crystal & symmetry & method & stiffness matrix element C44 [GPa] \\
\hline
rhombohedral Ga2Ni7Zr3 & R-3m & ML-r2SCAN & 68 \\
triclinic MoCa2F7 & P1 & ML-r2SCAN+U & 33 \\
monoclinic V2MnMg7O10 & C2/m & ML-r2SCAN+U & 125 \\
tetragonal PbIrCaBa2O8 & I-4 & ML-r2SCAN & 40 \\
triclinic Fe4Cr2V3Nb3 & P-1 & ML-r2SCAN & 76 \\
monoclinic CrLiAs2O7 & P21 & ML-r2SCAN+U and HSE06 & 52 \\
monoclinic Al3Rh2Ca2 & C2/m & ML-r2SCAN & 69 \\
Ga8SbAs7 & F-43m & ML-r2SCAN & 59 \\
rhombohedral ZnInSi2 & R3m & ML-r2SCAN & 29 \\
hexagonal Ga5V6HoLa & P-62c & ML-r2SCAN & 63 \\
BaPdSn & P213 & ML-r2SCAN & 18 \\
orthorhombic Zr7As2Sb2 & Imm2 & ML-r2SCAN & 49 \\
rhombohedral ZrCa4Se6 & R-3c & ML-r2SCAN+rVV10 & 28 \\
monoclinic WNaSi2 & C2/m & ML-r2SCAN & 49 \\
orthorhombic AlCu5Y6 & Cmmm & ML-r2SCAN & 36 \\
tetragonal BiInAu2Ba & I-4m2 & ML-r2SCAN & 19 \\
monoclinic In2SrCa2P4 & C2/m & ML-r2SCAN+rVV10 & 22 \\
Zr8Si4IrRh7 & I4/mmm & ML-r2SCAN & 77 \\
hexagonal Ru3Co3LaP4 & P-6m2 & ML-r2SCAN & 111 \\
orthorhombic Rh3Zr3Hf2 & Immm & ML-r2SCAN & 51 \\
FeV2TeO8 & P-1 & ML-r2SCAN+U & 39 \\
monoclinic Ta7Ti3 & C2/m & ML-r2SCAN & 55 \\
tetragonal Ga3WTi4 & I4/mmm & ML-r2SCAN & 93 \\
monoclinic Sb4GeOS6 & Cm & ML-r2SCAN & 14 \\